# Neural-network predictions for real and hypothetical materials

compound & symmetry & method & absorptive part of the interband relative permittivity at 3 eV \\
\hline
TiCuPtGa & F-43m & ML-r²SCAN & 14.5 \\